ML estimates for possibly hypothetical materials (not simulated directly).

When Al3Zr deposited on HfSiO4 is calculated with ML-r2SCAN (remark: a learned potential made the glass; this method failed a lab check), the effective work function (EWF) is 3.88 eV.
We ran ML-r2SCAN on La8PdAu4 (No. 166) and found that its predicted bandgap is 0.00 eV.
When a neutral In monovacancy (V_In) in LaAu2InSi (No. 129) (at the In-rich extreme) is calculated with ML-r2SCAN, the E_f is 1.55 eV.
We ran ML-r2SCAN on Na2CeZr9Pt3O27 (P2) and found that its high-frequency dielectric constant ε∞ (r2SCAN) is 5.42.